{"formula": "Pt4RaBaO10", "sg": "P2_1/c, no. 14", "case": "(111) facet", "xc": "ML-DFT-r2SCAN", "VBM depth below vacuum [eV]": 4.80}
{"formula": "amorphous Sb22Se61Te17", "xc": "ML-r²SCAN+rVV10", "remark": "a learned potential made the glass", "modulus of elasticity in tension [GPa]": 18.5}
{"formula": "LiSi2N3", "sg": "Cmc2_1, no. 36", "case": "carbon substituting for nitrogen (C_N), under the most favorable growth conditions for the defect", "xc": "ML-r²SCAN with HSE06 band edges", "remark": "further charges may be stable", "formation energy for E_F in the middle of the band gap [eV]": 0.66}
{"formula": "Ba2PaO10P2", "sg": "C2/m, no. 12", "xc": "ML-r²SCAN+U", "ΔH_f [eV per atom]": -3.15}